Estimates, from a fitted model

Columns: ML-estimated band gap energy [eV]; ML-estimated high-frequency dielectric constant; ML-estimated bulk modulus B [GPa]; ML-estimated atomic volume Ω [Å³]
RbSrSb: 1.31 6.3 21.4 42.1
RbScS1.95O0.05: 3.14 5.0 54 23.9
Ag0.03Cd2.97Te2MoO10: 3.82 4.0 54 14.96
Ag3SbTe0.8S3.2: 1.37 8 32.3 24.0
K2PdBr1.53Cl2.47: 1.75 2.9 14.2 30.6
Ba2Ag2TiSe5 (C2/m): 0.88 8 44.5 25.8
SrTe2.22Se0.78: 0.83 11 32.6 31.2
Al0.9In0.1P: 2.46 7.5 86 21.0
La0.62Ti1.38O2.28N0.66: 0.72 7.7 161 12.00
Na3MoBrO4: 4.46 2.7 32.8 17.52
Li0.8Co0.2H3As2O7: 3.78 2.7 45.2 10.52
Nb3Br6.4Cl1.6: 0.61 6.5 24.9 25.4
Na2Ga2Sn3Ge4Te15: 0.67 12 25.1 31.5
CaCeCuS3: 1.93 6.2 61 21.6
Rb3NaGe3Se8: 2.24 4.6 15.7 30.8
Ba0.7056Sr1.0584H2.529I: 3.14 4.3 27.6 22.3
Sm2FeSbO7: 2.33 4.5 184 12.37
Mg2CuAg3S5: 1.67 6.3 62 20.0
Al4CdP4Se: 2.30 7.2 78 21.7
LiSm(PS3)2: 2.66 5.7 38.1 21.2
TiS1.9O0.1: 0.71 15 46.6 18.93
Rb2GeBr6 (#225): 2.40 3.5 13.7 32.2
Mg6Ge6H12S24: 3.52 4.1 29.4 19.65
HfS0.33Se1.67: 1.28 8 37.2 24.5
Ga2Cu0.5Ag0.5S3.5: 2.41 5.9 63 20.4
Zn0.98Zr0.02O: 3.33 3.7 140 12.11
Sr2SiS4: 3.87 4.6 41.3 24.4
Rb2InAgBr6: 2.41 3.7 24.4 32.9
ZnSeCl5 (#123): 3.09 3.5 12.5 27.3
KBa2Nb3O10: 3.28 4.3 96 14.77
K2ZnGeS4: 3.44 4.1 25.6 24.6
As2Te2.91Se0.09: 0.67 43 33.7 28.2